Within ML-r²SCAN, Sr4Nb2WO12 in R3m, No. 160 is found to have a total infrared intensity of 25825 km/mol.